Mg5Zn2Ni8Pt6 (Cmmm) by ML-r2SCAN -> ħω_p 4.23 eV
Cr2MoO7 (Cm) by ML-r2SCAN -> ħω_p 0.68 eV
Sc9V6C14 (C2/m) by ML-r2SCAN -> ħω_p 2.10 eV
Sr2CaIn9Au9 (C2) by ML-r2SCAN -> ħω_p 3.80 eV